Rough figures, taken from calculations and perturbed at random

approximate DFT-r2SCAN run on germanium(IV) oxide (No. 152), diffusion of interstitial Co, α-quartz, 2+ charge state, unpaired electrons: 3 finished: E_mig along [0 0 1] = 0.35 eV